{"formula": "tetragonal Br12 Cs4 Er2 Ga1 In1", "sg": "I4/m, no. 87", "case": "vacant In site", "xc": "ML-DD-RSH-CAM", "remark": "further charges may be stable; 4f levels left out", "acceptor level (0/-) above E_v [eV]": 1.10}
{"formula": "Zn2Ge2As3P", "sg": "C2", "case": "In on Zn's site", "xc": "ML-DD-RSH-CAM", "remark": "further charges may be stable", "acceptor level (0/-) above E_v [eV]": 1.58}
{"formula": "wurtzite-derived Mg2PN3", "case": "Si incorporated on the N sublattice", "xc": "ML-HSE06", "remark": "further charges may be stable", "acceptor level (0/-) above E_v [eV]": 2.42}
{"formula": "LaP3O9", "sg": "C2/m", "case": "Te on O's site", "xc": "ML-HSE06", "remark": "further charges may be stable", "acceptor level (0/-) above E_v [eV]": 5.18}